Surrogate-model predictions

tetragonal PdHg(111) with a rock-salt NbN(100) overlayer
functional: surrogate r2SCAN+rVV10
work of separation per unit area: 1.76 J/m2

cubic ZrC(100) with a hexagonal Zr(0001) overlayer
functional: surrogate r2SCAN+rVV10
work of separation per unit area: 3 J/m2

Al3Sc(111) bonded to SrO-terminated SrTiO3(001) (cubic perovskite structure)
functional: surrogate r2SCAN+rVV10
remark: this method failed a lab check: a work of adhesion's change between two substrates
interface separation energy: 0.89 J/m2

Rh(111) bonded to HfSi(210) (FeB structure)
functional: surrogate r2SCAN+rVV10
remark: this method has passed no lab check, and failed one on pairs that react
interface separation energy: 4.6 J/m2

NiAl(110) bonded to Co-terminated CoSi(111) (FeSi structure)
functional: surrogate r2SCAN+rVV10
remark: this method has passed no lab check, and failed one on pairs that react
interface separation energy: 3 J/m2

hexagonal Tm(0001) with an orthorhombic Ir3Si4(100) overlayer
functional: surrogate r2SCAN+rVV10
work of separation per unit area: 3.93 J/m2

cubic PbS(111) with an A15 Nb3Au(111) overlayer
functional: surrogate r2SCAN+rVV10
remark: this method failed a lab check: work of separation
work of separation per unit area: 2.45 J/m2

orthorhombic MoP2(021) with a tetragonal Ta2Ni(101) overlayer
functional: surrogate r2SCAN+rVV10
work of separation per unit area: 3.65 J/m2

monoclinic PbTi3O7(001) with a fcc Cu(100) overlayer
functional: surrogate r2SCAN+rVV10
remark: this method failed a lab check: work of separation
work of separation per unit area: 1.12 J/m2

hexagonal MoTe2(0001) with a cubic HoTl(111) overlayer
functional: surrogate r2SCAN+rVV10
remark: this method failed a lab check: work of separation
work of separation per unit area: 0.96 J/m2

tetragonal VNi3(001) with a cubic BaMoO3(100) overlayer
functional: surrogate r2SCAN+rVV10
work of separation per unit area: 3.22 J/m2

body-centered cubic Na(110) with a cubic ScAs(100) overlayer
functional: surrogate r2SCAN+rVV10
work of separation per unit area: 0.76 J/m2